orthorhombic Rh3Zn2In8 (space group Cmmm, no. 65) by ML-r²SCAN -> plasma frequency 4.9 eV